- O5Sr3Zr [P1, #1]: ML-r2SCAN tensile modulus 135 GPa